Surrogate-model predictions

At the estimated r2SCAN+rVV10 level, P3221 SiO2(10-10) on Pm-3m TlCl(110) shows a work per unit area to separate the interface into two free surfaces of 1.51 J m⁻².
At the estimated r2SCAN+rVV10 level, trigonal IrGe4 (10-10) on a hexagonal GaN (10-10) substrate (remark: this method failed a lab check: work of separation) shows a work per unit area to separate the interface into two free surfaces of 1.76 J m⁻².
According to estimated r2SCAN+rVV10, tetragonal WSi2 (110) on a cubic LaH2 (111) substrate has a work per unit area to separate the interface into two free surfaces of 2.43 J m⁻².
At the estimated r2SCAN+rVV10 level, cubic TaIr3 (100) on a cubic HfW2 (100) substrate shows a work per unit area to separate the interface into two free surfaces of 6.31 J m⁻².
At the estimated r2SCAN+rVV10 level, hexagonal Ti (0001) on a tetragonal Rb2HgO2 (001) substrate (remark: this method failed a lab check: work of separation) shows a work per unit area to separate the interface into two free surfaces of 0.34 J m⁻².
According to estimated r2SCAN+rVV10, tetragonal TaAs (001) on a cubic Nb3Sn (110) substrate has a work per unit area to separate the interface into two free surfaces of 4.73 J m⁻².
According to estimated r2SCAN+rVV10, P63mc PbI2(0001) [4H polytype] on Cmcm La3TaO7(110) has a work per unit area to separate the interface into two free surfaces of 0.44 J m⁻².
According to estimated r2SCAN+rVV10, tetragonal MoSi2 (110) on a tetragonal La2BiO2 (103) substrate has a work per unit area to separate the interface into two free surfaces of 1.55 J m⁻².
At the estimated r2SCAN+rVV10 level, I4/mmm SnF4(001) on I-42d AgGaS2(101) shows a work per unit area to separate the interface into two free surfaces of 0.25 J m⁻².
At the estimated r2SCAN+rVV10 level, Pm-3m TbZn(110) on Pnma Co2Si(100) shows a work per unit area to separate the interface into two free surfaces of 3.77 J m⁻².
At the estimated r2SCAN+rVV10 level, orthorhombic MoP2 (111) on a cubic Mg2Ge (111) substrate (remark: this method failed a lab check: work of separation) shows a work per unit area to separate the interface into two free surfaces of 1.29 J m⁻².
According to estimated r2SCAN+rVV10, cubic NbIr3 (110) on a tetragonal CuAlSe2 (110) substrate (remark: this method failed a lab check: work of separation) has a work per unit area to separate the interface into two free surfaces of 2.74 J m⁻².
According to estimated r2SCAN+rVV10, monoclinic Ga2Se3 (010) on a cubic AlAs (110) substrate has a work per unit area to separate the interface into two free surfaces of 1.34 J m⁻².
According to estimated r2SCAN+rVV10, cubic LuPd (110) on a monoclinic Al2O3 (100) substrate (remark: this method failed a lab check: work of separation) has a work per unit area to separate the interface into two free surfaces of 0.91 J m⁻².
According to estimated r2SCAN+rVV10, Pm-3n Mo3Ge(100) on P21/m TaS3(10-2) has a work per unit area to separate the interface into two free surfaces of 2.25 J m⁻².
According to estimated r2SCAN+rVV10, tetragonal WSi2 (001) on a cubic TiTc (100) substrate has a work per unit area to separate the interface into two free surfaces of 6.88 J m⁻².
According to estimated r2SCAN+rVV10, hexagonal HfB2 (0001) on a cubic AcH2 (111) substrate has a work per unit area to separate the interface into two free surfaces of 2.61 J m⁻².
At the estimated r2SCAN+rVV10 level, monoclinic Ca3WO6 (10-1) on a tetragonal Pb2ZrTiO6 (100) [perovskite (110)] substrate shows a work per unit area to separate the interface into two free surfaces of 2.54 J m⁻².
At the estimated r2SCAN+rVV10 level, hexagonal Ti2GaC (0001) on a hexagonal Hf5Al3N (0001) substrate shows a work per unit area to separate the interface into two free surfaces of 4.1 J m⁻².
At the estimated r2SCAN+rVV10 level, hexagonal YCu5 (0001) on a hexagonal AuSn (0001) substrate shows a work per unit area to separate the interface into two free surfaces of 2.78 J m⁻².
At the estimated r2SCAN+rVV10 level, hexagonal Ti3Se4 (10-10) on a cubic Y2Ti2O7 (110) substrate (remark: this method failed a lab check: work of separation) shows a work per unit area to separate the interface into two free surfaces of 1.44 J m⁻².
At the estimated r2SCAN+rVV10 level, orthorhombic PtGe (001) on a tetragonal TiAl3 (001) substrate shows a work per unit area to separate the interface into two free surfaces of 2.85 J m⁻².
At the estimated r2SCAN+rVV10 level, tetragonal W2B (211) on a hexagonal LiO (10-10) substrate (remark: this method failed a lab check: work of separation) shows a work per unit area to separate the interface into two free surfaces of 2.8 J m⁻².
According to estimated r2SCAN+rVV10, Ir (111)/SrSnO3 (001) (remark: this method failed a lab check: a work of adhesion's change between two substrates) has a reversible work per unit area to separate the interface into two free surfaces of 1.86 J m⁻².